Learned estimates of DFT results for possibly hypothetical materials:

Crystal, Method, Remark, Result
non-crystalline Bi₁₅Ga₄Ge₇Se₆₈S₆, ML-HSE, a learned potential made the glass, predicted band gap Eg excluding band-tail states 1.9 eV
non-crystalline 87SiO₂·13Sc₂O₃, ML-r²SCAN, a learned potential made the glass, predicted Eg including tail states 4.4 eV
amorphous Ga92Ti8 oxynitride with 35% N, ML-r²SCAN, a learned potential made the glass, predicted Eg including tail states 2.3 eV
non-crystalline Ge₃₀Se₁₄S₅₆, ML-r2SCAN+D3, a learned potential made the glass, predicted band gap Eg excluding band-tail states 2.2 eV